Learned estimates of DFT results for known or invented materials.

an Ag3Sc/a-Al2O3 stack, with 2 interfacial O atoms per nm² was studied in ML-r2SCAN meta-GGA (remark: a learned potential made the glass; this method failed a lab check), where its effective work function (EWF) equals 4.0 eV.